| Crystal | Method | Remark | Unrelaxed interfacial separation energy per unit area [J/m²] |
|---|---|---|---|
| Sr3In in contact with a-ZrO2 | ML-r²SCAN | a learned potential made the glass | 2.9 |
| Zr3Cd in contact with a-Al2O3 | ML-r²SCAN | a learned potential made the glass | 2.0 |
| crystalline PdN in contact with a-ZrO2 | ML-r²SCAN | a learned potential made the glass | 1.6 |
| Pt3Sb in contact with a-Al2O3 | ML-r²SCAN | a learned potential made the glass | 0.5 |
| crystalline VTiN2 in contact with a-Al2O3 | ML-r²SCAN | a learned potential made the glass | 1.1 |
| Ti3Tl in contact with a-HfO2 | ML-r²SCAN | a learned potential made the glass | 2.6 |
| CoBa in contact with a-HfO2 | ML-r²SCAN | a learned potential made the glass | 2.1 |
| crystalline Ga3Al in contact with a-HfO2 | ML-r²SCAN | a learned potential made the glass | 1.4 |
| Cu3Lu in contact with a-ZrO2, with 4.5 interfacial O atoms per nm² | ML-r²SCAN | a learned potential made the glass | 4.0 |
| La3Au in contact with a-Al2O3, with 7 interfacial O atoms per nm² | ML-r²SCAN | a learned potential made the glass | 3.0 |
| Zr3Nb in contact with a-HfSiO4, with 7 interfacial O atoms per nm² | ML-r²SCAN | a learned potential made the glass | 2.0 |
| largely disordered Sr3Nb on amorphous ZrO2 | ML-r²SCAN | a learned potential made the glass | 3.7 |
| Ag3Sc in contact with a-SiO2 | ML-r²SCAN | a learned potential made the glass | 1.1 |
| Re3Pd in contact with a-ZrO2 | ML-r²SCAN | a learned potential made the glass | 1.9 |
| BiRu on amorphous Al2O3 | ML-r²SCAN | a learned potential made the glass | 0.1 |
| Al3Sr in contact with a-Al2O3 | ML-r²SCAN | a learned potential made the glass | 1.6 |
| Pt3W in contact with a-Al2O3 | ML-r²SCAN | a learned potential made the glass | 1.5 |
| Ba3Au in contact with a-SiO2 | ML-r²SCAN | a learned potential made the glass | 2.6 |
| largely disordered BaW in contact with a-Al2O3, with 2 interfacial O atoms per nm² | ML-r²SCAN | a learned potential made the glass | 2.5 |
| Co3Pb in contact with a-HfO2 | ML-r²SCAN | a learned potential made the glass | 0.3 |
| crystalline WZrC2 on amorphous HfO2 | ML-r²SCAN | a learned potential made the glass | 1.9 |
| largely disordered PtY in contact with a-Al2O3, with 4.5 interfacial O atoms per nm² | ML-r²SCAN | a learned potential made the glass | 3.3 |
| crystalline MoWC2 in contact with a-HfSiO4, with 2 interfacial O atoms per nm² | ML-r²SCAN | a learned potential made the glass | 1.4 |
| ScTa on amorphous Al2O3 with 2 O/nm² between them | ML-r²SCAN | a learned potential made the glass | 3.8 |
| Lu3Tc in contact with a-HfO2 | ML-r²SCAN | a learned potential made the glass | 3.7 |
| Ru3Bi in contact with a-Al2O3 | ML-r²SCAN | a learned potential made the glass | 0.2 |
| crystalline NbTaC2 on amorphous Al2O3 with 4.5 O/nm² between them | ML-r²SCAN | a learned potential made the glass | 2.2 |
| crystalline Nb3ZrN4 in contact with a-ZrO2, with 7 interfacial O atoms per nm² | ML-r²SCAN | a learned potential made the glass | 4.5 |
| ReCr in contact with a-ZrO2 | ML-r²SCAN | a learned potential made the glass | 3.2 |
| MoOs on amorphous ZrO2 | ML-r²SCAN | a learned potential made the glass | 3.0 |
| crystalline Ti3MoN4 in contact with a-HfO2, with 4.5 interfacial O atoms per nm² | ML-r²SCAN | a learned potential made the glass | 4.4 |
| largely disordered CNi on amorphous HfO2 | ML-r²SCAN | a learned potential made the glass | 1.7 |